These calculated values have been blurred a little, so none is exact.

For the cubic C (111)/CuGaO₂ (011̄2) heterojunction, the valence offset (film less substrate) expected from approximate r2SCAN+rVV10 with HSE06 band edges is 0.20 eV.
If approximate r2SCAN+rVV10 with HSE06 band edges is used for Imma Zn2SnO4(001) [spinel (100)] on Fm-3m MnO(100), the resulting valence offset (film less substrate) is about -1.9 eV.
We report the approximate r2SCAN+rVV10 with HSE06 band edges valence offset (film less substrate) for the TiO₂ (101) [I4₁/amd]/Ta₃N₅ (001) heterojunction as about -1.2 eV.
For the cubic C (110)/HfS₂ (0001) heterojunction, the valence offset (film less substrate) at the approximate r2SCAN+rVV10 with HSE06 band edges level of theory is 0.06 eV.
For the valence offset (film less substrate) of the Sr₃V₂O₈ (011̄2)/KCl (110) heterojunction, approximate r2SCAN+rVV10 with HSE06 band edges yields about 0.2 eV.
The approximate r2SCAN+rVV10 with HSE06 band edges value of the valence offset (film less substrate) for the LaNbO₄ (010)/ferroelectric orthorhombic HfO₂ (210) heterojunction is about -0.26 eV.
